Approximate values: calculated results with some random noise added.

With exchange and correlation described by approximate hybrid DFT (HSE06), the E(Si site, 2nd atomic layer of Si) − E(main interface site) for N substituting for Ge or Si at the Ge/Si(110) heterointerface (at a coverage of 1.59 × 10¹⁴ atoms cm⁻²) (remark: another sort of site lies lower) is 0.1 eV.
When Be in place of Al or Ga at the interface of AlAs on GaAs(001) (1.56×10¹⁴ per cm²) is treated with approximate hybrid DFT (HSE06), the impurity energy on the Ga sublattice in the fourth atomic plane of GaAs, referenced to the principal interfacial site is -0.03 eV.
The short answer is that the approximate DFT (r2SCAN) substitutional impurity energy on the gallium site in the second atomic plane of GaAs, referenced to the principal interface site for the Al-for-Ga or Al-for-In substitution at the heterointerface of In0.5Ga0.5P on (001)-oriented GaAs (at a coverage of 1.56 × 10¹⁴ atoms cm⁻²) is 0.12 eV.
With the approximate hybrid DFT (HSE06) functional, the interstitial site energy at the interface, referenced to the main interface site for interstitial Na at the GaP/Si(001) interface (at a coverage of 1.69 × 10¹⁴ atoms cm⁻²) works out to 0.0 eV.
We report the approximate hybrid DFT (HSE06) energy change on moving the impurity from the main interface site to a substitutional site in the first silicon atomic layer for a substitutional Se impurity (Ge or Si site) at the Si0.5Ge0.5-on-Si(111) interface (at a coverage of 1.95 × 10¹⁴ atoms cm⁻²) (remark: the alloy is an ordered stand-in) as 0.06 eV.
Note on the Si-for-Al or Si-for-Ga substitution at the heterointerface of Al0.25Ga0.75As on (001)-oriented GaAs (at a coverage of 1.56 × 10¹⁴ atoms cm⁻²): energy for Ga-site substitution in the Al0.25Ga0.75As interior with respect to the main interfacial site with approximate hybrid DFT (HSE06) is 0.02 eV.
